Ru5GeAl6 in Immm by ML-DFT-r2SCAN → interband part of Im ε(ω) at a photon energy of 5 eV 7.36